Machine-learning estimates, not calculations

Crystal, Functional, Remark, Result
Y2C3(110)/W5Si3(110) interface, ML-r²SCAN+rVV10, -, ideal work of separation (W_sep) 2.78 J/m2
RhSi(111)/Pr(0001) interface, ML-r²SCAN+rVV10, -, ideal work of separation (W_sep) 3.78 J/m2
Fm-3m Ag(100) on Pm-3m Sc3InN(100), ML-r²SCAN+rVV10, -, ideal work of separation (W_sep) 2.13 J/m2
Ba3SnO(110)/Sb2Te3(0001) interface, ML-r²SCAN+rVV10, this method failed a lab check: work of separation, ideal work of separation (W_sep) 0.82 J/m2
YZn(111)/In2Ge2O7(010) interface, ML-r²SCAN+rVV10, this method failed a lab check: work of separation, ideal work of separation (W_sep) 3.12 J/m2
AgMg(110) on InTaO4(−111) (wolframite structure), ML-r²SCAN+rVV10, this method failed a lab check: a work of adhesion's change between two substrates, separation work 1.36 J/m2
film of Ni(111) on B-ended MoB2(0001), ML-r²SCAN+rVV10, "this method has passed no lab check, and failed one on pairs that react", separation work 4.54 J/m2
Ni3Si(110)/NbIr3(110) interface, ML-r²SCAN+rVV10, -, ideal work of separation (W_sep) 5.58 J/m2
P42/mnm IrO2(110) on Im-3m Ir3Ge7(100), ML-r²SCAN+rVV10, -, ideal work of separation (W_sep) 2.6 J/m2
Pm-3m Pd3Sn(111) on Pnna BiNbO4(010), ML-r²SCAN+rVV10, this method failed a lab check: work of separation, ideal work of separation (W_sep) 0.78 J/m2
TaSi2(0001)/LaS(100) interface, ML-r²SCAN+rVV10, -, ideal work of separation (W_sep) 2.14 J/m2
Co2Al9(101)/hexagonal Co(10-10) interface, ML-r²SCAN+rVV10, -, ideal work of separation (W_sep) 3.81 J/m2
HoTl(111)/Ti2O(0001) interface, ML-r²SCAN+rVV10, -, ideal work of separation (W_sep) 3.07 J/m2
P63/mmc Os(0001) on P6/mmm NbAu2(10-11), ML-r²SCAN+rVV10, -, ideal work of separation (W_sep) 4.29 J/m2
ZrRu(110)/SrGa4(103) interface, ML-r²SCAN+rVV10, -, ideal work of separation (W_sep) 2.67 J/m2
F-43m TiNiSn(110) on R-3m BaTiF6(01-12), ML-r²SCAN+rVV10, -, ideal work of separation (W_sep) 0.86 J/m2